Machine-learning estimates

formula & symmetry & case & functional & remark & result \\
\hline
Ba3SrZr4O12 & I4/mmm & - & ML-r2SCAN+rVV10 & - & effective mass of electrons 0.58 mₑ \\
Cu$_{3}$CsSe$_{2}$ & P-3m1 & at 300 K & ML-r2SCAN+rVV10 & - & isotopically pure lattice thermal conductivity 1.03 W/(m·K) \\
VAuO$_{4}$ & P2/c & - & ML-HSE06 & - & predicted band gap E$_{g}$ 2.50 eV \\
BeNa$_{2}$SiS$_{4}$ & Pmn2$_{1}$ & migration of the Na interstitial, ion charge: 1, path: the easiest & ML-r2SCAN on a learned potential's paths & - & activation energy for migration 0.17 eV \\
RbPoO$_{3}$H & P-1 & Rb–H antisite pair, charge: 0 & ML-r2SCAN & - & energy required to interchange two atoms on nearby lattice sites 2.27 eV \\
Sm$_{4}$Ra$_{3}$Ba$_{3}$O$_{12}$ (101) & I4/mmm & from the bulk band edges & ML-HSE06 & 4f levels left out & E$_{vac}$ − E$_{VBM}$ 4.51 eV \\
NbNi4 & I4/m & (310) surface & ML-RPBE & - & RPBE ΔE$_{ads}$(*H) -0.63 eV \\
HfSi–GaN(000-1) interface & - & - & ML-r2SCAN & - & interface energy 0.47 J/m^2 \\
Pd6Au2Ga & P42/mnm & (110) surface & ML-r2SCAN & - & WF 5.02 eV \\
CsGeS$_{3}$ & P-31m & - & ML-HSE06 & - & heat of formation -0.71 eV per atom \\
ML Bi$_{2}$Se$_{3}$ in contact with Ru(10-10) & - & - & ML-r2SCAN+rVV10 with HSE06 band edges & this method failed a lab check & Schottky barrier Φ$_{n}$ -0.45 eV \\
SrZrB$_{2}$O$_{6}$ & R-3c & - & ML-r2SCAN & - & ion-clamped dielectric constant 3.18 \\